The following values are all machine-learning estimates of the named functional's results, rather than calculations or measurements. Some random noise has been added.

The value we adopt for the ML-r2SCAN interfacial work of separation (both surfaces relaxed, impurity retained by the one that binds it more strongly) of Cr(110) on NbN(110) (rock salt structure) with S at a coverage of 1/3 ML where the two meet (remark: not checked against measurements) is 1.4 J/m2.
The ML-r2SCAN+rVV10 number for the work of separation of Pt(111) in contact with orthorhombic perovskite-type LaInO3(001) across an interface containing 3/4 ML of Si (remark: this method failed a lab check: a work of adhesion's change between two substrates) is 2.3 J/m².
ML-r2SCAN puts the relaxed separation work (lower of the values for leaving the impurity on the film or on the substrate) for the Cr(110)/NaF(001) (rock salt structure) boundary decorated with C at an areal density of 3.2 nm^-2 (remark: not checked against measurements) at 0.3 J/m².
Question: For the Au(001)/B-ended aluminium diboride-type NbB2(0001) stack with S at 0.83 monolayer coverage between the layers (remark: not checked against measurements), what is the impurity-modified work of separation in ML-r2SCAN? Answer: about 0.38 J/m2.
Property: relaxed interfacial work of separation; system: Pt(001) in contact with Li2O(110) (antifluorite structure) across an interface containing an amount of O equivalent to 0.25 ML (remark: this method failed a lab check: a work of adhesion's change between two substrates); ML-r2SCAN+rVV10 value: about 1.5 J/m².
Entry for the TiN(001)-on-B-ended aluminium diboride-type MgB2(0001) interface carrying 2.0e14 atoms/cm² of C (remark: this method has passed no lab check, and failed one on pairs that react): ML-r2SCAN+rVV10 work of separation after relaxation = 1.76 J/m2.
The ML-r2SCAN+rVV10 number for the relaxed separation energy per unit area of Pt(111) on MgO(110) (rock salt structure) with Mn at 10.3 atoms per nm² trapped beneath the film (remark: this method failed a lab check: a work of adhesion's change between two substrates) is 2.94 J/m2.
Next is the Ag(111)/rock salt-type SrO(001) stack with Si at a dose of 1.2e15 cm^-2 between the layers (remark: this method failed a lab check: a work of adhesion's change between two substrates), where ML-r2SCAN+rVV10 puts the relaxed work of separation (cost per unit area of detaching the film, with the impurity on the more favourable face) at about 1.2 J/m2.
For TaN-ended ε-Fe2N-type Ta2N(-12-11) coated with Sr(111), with 2.9 atoms/nm² of S at the boundary (remark: not checked against measurements), we find the ML-r2SCAN work of separation after relaxation to be about 1.5 J/m².
What does ML-r2SCAN give for the relaxed film-substrate work of separation of an interface holding a sheet density of 5.9e14 Si atoms per cm² between Ag(111) and W-ended WC(0001) (tungsten carbide structure) (remark: not checked against measurements)? 1.4 J/m2.
For Ir(001) deposited over O at a coverage of 0.82 ML on corundum-type Ga2O3(11-20) (remark: not checked against measurements), the ML-r2SCAN separation energy per unit area (after relaxation, impurity kept on the side that minimizes the energy) is about 0.1 J/m2.
Modelling Pt-ended delafossite-type PtCoO2(0001) coated with Fe(110), with 4.4e14 O atoms per square centimetre at the boundary (remark: not checked against measurements) with ML-r2SCAN, one finds that the work of separation is 3.8 J/m2.
Method: ML-r2SCAN+rVV10; property: relaxed work of separation (impurity left on the energetically preferred surface); structure: the Tl(0001)/Ti-ended 211 MAX-type Ti2AlN(0001) interface with 6.0e14 N atoms per square centimetre (remark: this method has passed no lab check, and failed one on pairs that react); value: 1.1 J/m2.
